Rough figures, taken from calculations and perturbed at random

According to approximate HSE06, the oxygen-oxygen pair (O_i–O_N) in β-Si3N4 (P6_3/m, hexagonal) (remark: the host may rearrange around O_N(0)) has a binding energy E_b (energy released on pairing) for neutral pair from neutral constituents of 4.17 eV.
According to approximate HSE06, the vacancy-calcium pair (V_N–Ca_Ga) in α-GaN has a binding energy E_b (energy released on pairing) for Ca_Ga′ + V_N^{•} → (Ca_Ga-V_N)^{×} of 1.47 eV.